Estimates, from a fitted model

# ML-estimated band gap [eV]; ML-estimated characteristic Debye temperature [kelvins]; ML-estimated formation enthalpy per atom [eV/atom]; ML-estimated thermal conductivity [W/(m K)]
KNbSe1.98S0.02O7: 4.00, 300, -1.76, 1.47
Mg0.92Cd0.08WO4: 4.05, 430, -2.56, 3.65
Cd0.99Ag0.01Se: 1.75, 180, -0.72, 5.8
I2O7: 3.11, 270, -0.14, 5.6
Rb3Nb9(TeO8)4: 3.34, 340, -2.37, 1.47
monoclinic Li3Nb2AgSe12 [P21/c, No. 14]: 1.15, 200, -0.71, 1.08
TmV2DyO8: 3.60, 420, -3.17, 6.3
La3MnHgS7: 1.93, 240, -1.83, 1.06
Na2ZnH6C2O9: 5.58, 390, -1.44, 1.03
Cd2As0.92Bi1.08Se5: 1.20, 180, -0.39, 0.53
Rb3WBr7: 1.39, 120, -1.40, 0.67
SnS0.96Se0.04: 1.10, 220, -0.52, 1.22
Rb4Zr2SeBr16: 2.52, 130, -1.52, 0.390
Ag2CdSnSe4: 1.05, 170, -0.38, 0.80
SmGd3S6: 2.10, 280, -2.34, 1.30
Rb9Bi13Se2.4S21.6: 1.16, 180, -0.71, 0.53
Sr3Ce3Cu6O14: 1.54, 420, -2.29, 2.96
Gd1.18Sc0.82Se3: 1.17, 240, -2.02, 1.13
V0.0017Mo0.1683SnSe2: 0.77, 180, -0.44, 1.29
potassium gallium disulfide (KGaS2): 3.65, 250, -1.26, 2.77
RbIn(GeSe3)2: 2.16, 170, -0.66, 0.65
Ga1.25Fe0.75O3: 2.47, 580, -2.04, 7.4
Ba2NF: 1.93, 220, -1.99, 1.10
SrCdAsF: 1.70, 280, -1.97, 2.03
Cs4SrCl6: 7.44, 150, -2.45, 0.66
MgTi2(VO5)2: 2.56, 560, -2.85, 2.94
Cs4CuSb2Cl11.04Br0.96 [C2/m]: 1.25, 150, -1.53, 0.371
Ca3Dy2Sb4S15.2O0.8: 1.88, 250, -1.19, 0.86
NaSe2Ti: 0.81, 280, -1.38, 1.45
GdSbCl6: 3.78, 180, -1.75, 0.66
Sm2Al0.2GeB1.8O8: 5.66, 530, -3.12, 2.78
Cu1.2Ag0.8WSe4: 1.63, 170, -0.31, 2.08